# Values estimated by a neural network for possibly hypothetical materials (not first-principles results)

bilayer Sb2PO5(OH)
functional: ML-r2SCAN+rVV10
remark: this method failed a lab check
reversible work of separation per unit interface area: 0.318 J m⁻²

bilayer RuS2
functional: ML-r2SCAN+rVV10
remark: this method failed a lab check
reversible work of separation per unit interface area: 0.445 J m⁻²

bilayer OsNiSe4
functional: ML-r2SCAN+rVV10
remark: this method failed a lab check
reversible work of separation per unit interface area: 0.483 J m⁻²

bilayer Sr(OH)2
functional: ML-r2SCAN+rVV10
remark: this method failed a lab check
reversible work of separation per unit interface area: 0.477 J m⁻²